Surrogate-model predictions

Calculations on trigonal Ag2F(10-10) on top of hexagonal NiAs(10-11) with ML-predicted r2SCAN+rVV10 yield a work of separation of 1.7 J/m².
Calculations on P63/mmc Ti3AlC2(0001) on 4H SiC(0001)A with ML-predicted r2SCAN+rVV10 (remark: this method failed a lab check: work of separation) yield a work of separation of 5.5 J/m².
With ML-predicted r2SCAN+rVV10, we obtain for P63/mmc Ti2GaC(0001) on Fm-3m DyH2(111) a work of separation of 2.6 J/m².
With ML-predicted r2SCAN+rVV10, we obtain for Pm-3m Pd3Sn(100) on Immm V3B4(110) a work of separation of 3.7 J/m².
With ML-predicted r2SCAN+rVV10, we obtain for Pnma LaAsTe(001) on P-62m SrAs(10-10) a work of separation of 1.6 J/m².
With ML-predicted r2SCAN+rVV10, we obtain for cubic LaZn(110) on top of rhombohedral PdCoO2(01-12) a work of separation of 2.9 J/m².
With ML-predicted r2SCAN+rVV10, we obtain for Pm-3m CsBr(110) on Pnma LaLuO3(100) a work of separation of 0.7 J/m².
With ML-predicted r2SCAN+rVV10, we obtain for cubic Pd(111) on top of orthorhombic SiS2(100) (remark: this method failed a lab check: work of separation) a work of separation of 1.3 J/m².
Calculations on Cmcm NiB(110) on Pnma NiSi(011) with ML-predicted r2SCAN+rVV10 yield a work of separation of 3 J/m².
Calculations on Mo(110) bonded to V2O5(001) with ML-predicted r2SCAN+rVV10 (remark: this method failed a lab check: a work of adhesion's change between two substrates) yield a work of separation of 2.5 J/m².
Calculations on orthorhombic CoB(110) on top of tetragonal CaMoO4(101) with ML-predicted r2SCAN+rVV10 (remark: this method failed a lab check: work of separation) yield a work of separation of 1.2 J/m².
Calculations on cubic NdCd(111) on top of cubic LuRh2(111) with ML-predicted r2SCAN+rVV10 yield a work of separation of 4 J/m².
With ML-predicted r2SCAN+rVV10, we obtain for orthorhombic BaCu2S2(101) on top of rhombohedral TlBiTe2(0001) a work of separation of 0.5 J/m².
With ML-predicted r2SCAN+rVV10, we obtain for P6/mmm YCo5(0001) on P63/mmc Ta3AlC2(0001) a work of separation of 5 J/m².
Calculations on Cu(001) on HfO2(001) (tetragonal zirconia structure) with ML-predicted r2SCAN+rVV10 (remark: this method failed a lab check: a work of adhesion's change between two substrates) yield a work of separation of 1 J/m².
Calculations on orthorhombic AuSn4(010) on top of cubic Hg3S2Cl2(100) with ML-predicted r2SCAN+rVV10 (remark: this method failed a lab check: work of separation) yield a work of separation of 0.7 J/m².
Calculations on rhombohedral Ga2O3(01-12) on top of monoclinic Sr2B2O5(101) with ML-predicted r2SCAN+rVV10 yield a work of separation of 1.1 J/m².
With ML-predicted r2SCAN+rVV10, we obtain for orthorhombic TaNi3(100) on top of orthorhombic TlAgTe(001) (remark: this method failed a lab check: work of separation) a work of separation of 1.9 J/m².
Calculations on Fd-3m ZrW2(100) on I4/mmm WSi2(110) with ML-predicted r2SCAN+rVV10 yield a work of separation of 4.4 J/m².
Calculations on orthorhombic PtSi(100) on top of cubic La(100) with ML-predicted r2SCAN+rVV10 yield a work of separation of 3.5 J/m².
Calculations on cubic YB12(110) on top of hexagonal TaB2(10-11) with ML-predicted r2SCAN+rVV10 yield a work of separation of 3 J/m².
Calculations on cubic ThTe(110) on top of trigonal Nd2O2Se(01-11) with ML-predicted r2SCAN+rVV10 (remark: this method failed a lab check: work of separation) yield a work of separation of 1.2 J/m².
Calculations on cubic HfIr3(110) on top of monoclinic GdTaO4(001) with ML-predicted r2SCAN+rVV10 (remark: this method failed a lab check: work of separation) yield a work of separation of 2 J/m².
With ML-predicted r2SCAN+rVV10, we obtain for tetragonal MnGa(001) on top of tetragonal Cu2CdSnS4(001) (remark: this method failed a lab check: work of separation) a work of separation of 2.3 J/m².